# Estimates from a network trained on simulations for known or invented materials

We ran ML-r2SCAN with HSE06's shift on amorphous Al$_2$O$_3$–SiO$_2$–Y$_2$O$_3$–TiO$_2$ (47.7 mol% Al$_2$O$_3$, 29.7 mol% SiO$_2$, 8.6 mol% Y$_2$O$_3$, 14.1 mol% TiO$_2$) (remark: a learned potential made the glass; this method failed a lab check) and found that its predicted Tauc gap energy E$_T$ is 4.5 eV. We ran ML-DFT-r2SCAN on a-Al$_2$O$_3$ covered by Al$_3$Ni, interfacial oxygen 4.5 nm⁻² (remark: a learned potential made the glass; this method failed a lab check) and found that its effective metal work function is 3.6 eV. We ran ML-DFT-r2SCAN on Ir$_2$MnPt$_3$ (P6$_2$22) and found that its elastic shear modulus is 112 GPa. We ran ML-r2SCAN+U on the (101) surface plane of O$_{10}$Ti$_5$W (C2/m) and found that its ionization energy is 4.2 eV. When the interface of GaSb with Mg$_{0.1875}$Cd$_{0.8125}$Te, coherently strained to (001)-oriented CdTe is calculated with ML-HSE06 + SOC (remark: this method failed a lab check), the conduction-band offset (Cd$_{0.8125}$Mg$_{0.1875}$Te minus GaSb) is 0.5 eV. When SnO monolayer supported on Mo (110) is calculated with ML-r2SCAN+rVV10 with HSE06 band edges (remark: this method failed a lab check), the Schottky barrier height for electrons is 1.8 eV. We ran ML-RPBE on the (114) surface plane of Cr$_2$LaSi$_2$ (I4/mmm) and found that its energy of chlorine adsorption with the revised Perdew–Burke–Ernzerhof (RPBE) functional is -2.1 eV. We ran ML-r2SCAN+rVV10 on amorphous Ge$_{36}$Te$_{17}$S$_{47}$ (at.%) (remark: a learned potential made the glass) and found that its formation energy per atom is -0.2 eV atom⁻¹. When Co6IrPt5 (Cmmm) is calculated with ML-DFT-r2SCAN, the formation enthalpy is -0.1 eV atom⁻¹. When SrTiZn13In9Ag3 (C2/m) is calculated with ML-DFT-r2SCAN, the bulk modulus is 69 GPa. When amorphous Pt73La27 oxide is calculated with ML-DFT-HSE06 (remark: a learned potential made the glass), the predicted E$_g$ (with band tails) is 3.8 eV. We ran ML-DFT-r2SCAN on amorphous Sc46Ta39Si15 oxide (remark: a learned potential made the glass) and found that its formation energy per atom is -3.2 eV atom⁻¹.